{"formula": "a-Ge₃₉Se₃₈Te₁₅Sb₅Si₃", "xc": "ML-r2SCAN+D3", "remark": "a learned potential made the glass", "estimated gap without tail states [eV]": 1.3}
{"formula": "amorphous As24S76", "xc": "ML-r2SCAN+D3", "remark": "a learned potential made the glass", "estimated gap without tail states [eV]": 2.2}
{"formula": "a-Te₇₆Sb₁₃Si₁₁", "xc": "ML-HSE06 hybrid DFT", "remark": "a learned potential made the glass", "estimated gap without tail states [eV]": 1.3}
{"formula": "a-SiO₂-Ta₂O₅-Y₂O₃ (molar ratio 80.2:16.8:3)", "xc": "ML-r2SCAN meta-GGA", "remark": "a learned potential made the glass", "estimated gap with tail states [eV]": 4.1}
{"formula": "a-Ta₂O₅-Y₂O₃ (molar ratio 52:48)", "xc": "ML-HSE06 hybrid DFT", "remark": "a learned potential made the glass", "estimated gap with tail states [eV]": 4.9}
{"formula": "amorphous Y68Sb32 oxynitride with 40% N", "xc": "ML-HSE06 hybrid DFT", "remark": "a learned potential made the glass", "estimated gap with tail states [eV]": 3.0}
{"formula": "a-Al₂O₃-Ta₂O₅-SiO₂-TiO₂ (molar ratio 72:15:7.5:5.6)", "xc": "ML-HSE06 hybrid DFT", "remark": "a learned potential made the glass", "estimated gap with tail states [eV]": 4.9}
{"formula": "a-Si₀.₆₂Al₀.₃₈O₁.₀₄N₀.₅₁", "xc": "ML-r2SCAN meta-GGA", "remark": "a learned potential made the glass", "estimated gap with tail states [eV]": 3.6}